At the ML-r2SCAN+rVV10 level, Ir (111) bonded to Mo-terminated Mo2B (001) (remark: this method failed a lab check) shows a work of separation W_sep of 6.0 J/m^2. According to ML-r2SCAN+rVV10, Ta (110) bonded to TaC (001) (remark: this method failed a lab check) has a work of separation W_sep of 3.8 J/m^2.